To the reader: each result here is what a machine-learned model estimates the named functional would give, not a calculation or measurement. Some random noise has been added.

The binding energy (positive if they attract) (between neutral defects) for the S–vacancy complex (S_O–V_Zn) in wurtzite zinc oxide (No. 186), according to surrogate HSE06 hybrid DFT, is 0.7 eV.
The association energy for neutral defects (positive = bound) that surrogate HSE06 hybrid DFT assigns to bismuth at the aluminum position next to iron at the aluminum position in theta-aluminum oxide is 1.21 eV.
Note that the surrogate HSE06 hybrid DFT binding energy E<sub>b</sub> (neutral pair from neutral constituents, positive if bound) for a B–Cd defect pair (B<sub>Sr</sub>–Cd<sub>Ti</sub>) in antiferrodistortive strontium titanium oxide is 3.60 eV.
The surrogate HSE06 hybrid DFT complex binding energy (neutral defects, isolated defects minus complex) for In on B's site next to Te on As's site in cubic BAs (F-43m) is 0.6 eV.
In this work, the complex binding energy (neutral defects, positive means attraction) for the (As_F + Cd_Ca) complex in CaF2 (Fm-3m) at the surrogate HSE06 hybrid DFT level is about 1.5 eV.
The value we adopt for the surrogate HSE06 hybrid DFT binding energy (positive if they attract) (between neutral defects) of Fᵢ–Fᵢ in zinc-blende indium phosphide is 0.52 eV.
For the binding energy (positive if they attract) (between neutral defects) of an antimony-on-boron substitution adjacent to the hydrogen interstitial in cubic boron arsenide, surrogate HSE06 hybrid DFT yields 0.6 eV.
Surrogate HSE06 hybrid DFT puts the binding energy of the complex (energy released on pairing) for neutral defects for beryllium incorporated on the yttrium sublattice next to tellurium incorporated on the oxygen sublattice in C-type yttria at 2.80 eV.
For the complex formed by S on the As site and Pd on the Ga site in CuAu-I ordered As₂GaIn (P-4m2, an ordered alloy), surrogate HSE06 hybrid DFT gives the association energy for neutral defects (> 0 is attractive) as 0.69 eV.
Going by surrogate HSE06 hybrid DFT, the pair binding energy for neutral defects (> 0 is attractive) for Ca on Ge's site next to Ti on Ge's site in alpha-quartz GeO2 (P3121) should be 0.6 eV.
For the pairing energy for neutral defects (positive = bound) of a chlorine–gold defect pair (Cl_C–Auᵢ) in 4H-SiC, surrogate HSE06 hybrid DFT yields 2.0 eV.
Note that the surrogate HSE06 hybrid DFT pair binding energy (energy of the isolated neutral defects minus that of the neutral pair) for substitutional Sc on the W site with the Se monovacancy as its nearest neighbour in ML WSe2 is 0.64 eV.
